{"compound": "Al (110)/1L Bi2Se3", "method": "ML-r²SCAN+rVV10 with HSE06 band edges", "remark": "this method failed a lab check", "electron barrier [eV]": -0.85}